Estimates, from a fitted model

# ML-estimated volume per atom [Å^3]; ML-estimated shear modulus [gigapascals]
KAlH8N2F6, 9.05 17
POBr0.2Cl0.8, 22.5 7.6
InH5Se2O8, 11.43 15
Mg2Zn2P2H12O15, 8.82 29
BC2KO6, 12.08 22
Fe0.17Co0.83Sb2O4, 15.21 19
AsMoNa3O15 (space group P2_12_12_1), 15.37 11
Na2H3O, 11.85 13